Neural-network predictions for real and hypothetical materials (not simulated directly).

triclinic CaNaO9P3 [P-1, no. 2] / ML-r2SCAN meta-GGA / shear modulus 30.5 GPa
K2MgNb2Mo4Se13 [P-62m] / ML-r2SCAN meta-GGA / shear modulus 20.2 GPa
tetragonal Co3Ga2La6Ru2W [I-4, no. 82] / ML-r2SCAN meta-GGA / shear modulus 19.0 GPa
Zr4Ru2In5 [P2/m] / ML-r2SCAN meta-GGA / shear modulus 53 GPa